ML-r²SCAN+rVV10 with HSE06 band edges predicts that single-layer TiS₃ contacted by Pd (111) (remark: this method failed a lab check) has an electron barrier height of 0.33 eV.